Pd (111) bonded to BaSO4 (001) (baryte structure)
functional: ML-r2SCAN+rVV10 with HSE06 band edges
electron barrier: 4.7 eV

Li (110) bonded to Al2O3 (11−20) (corundum structure)
functional: ML-r2SCAN+rVV10 with HSE06 band edges
electron barrier: 2.3 eV

Ta (110) bonded to CeO2 (111) (fluorite structure)
functional: ML-r2SCAN+rVV10 with HSE06 band edges
electron barrier: 0.7 eV

Ta (110) bonded to HfSiO4 (100) (zircon structure)
functional: ML-r2SCAN+rVV10 with HSE06 band edges
electron barrier: 2.4 eV

Pd(001) on MgF2(110) (rutile structure)
functional: ML-r2SCAN+rVV10 with HSE06 band edges
electron barrier: 3.4 eV

Rh(111) on ZnTiO3(0001) (ilmenite structure)
functional: ML-r2SCAN+rVV10 with HSE06 band edges
electron barrier: 2.2 eV

Pt (001) bonded to BaWO4 (001) (scheelite structure)
functional: ML-r2SCAN+rVV10 with HSE06 band edges
electron barrier: 2.8 eV

CuAu (101) bonded to MgCO3 (10−14) (calcite structure)
functional: ML-r2SCAN+rVV10 with HSE06 band edges
electron barrier: 3.1 eV

Al3Sc (111) bonded to ZrO2 (101) (tetragonal zirconia structure)
functional: ML-r2SCAN+rVV10 with HSE06 band edges
electron barrier: 1.3 eV

Co(0001) on Sc2O3(110) (bixbyite structure)
functional: ML-r2SCAN+rVV10 with HSE06 band edges
electron barrier: 2.2 eV

Cu(001) on LaPO4(001) (monazite structure)
functional: ML-r2SCAN+rVV10 with HSE06 band edges
electron barrier: 3.1 eV

K (110) bonded to MgTiO3 (10−14) (ilmenite structure)
functional: ML-r2SCAN+rVV10 with HSE06 band edges
electron barrier: 0.5 eV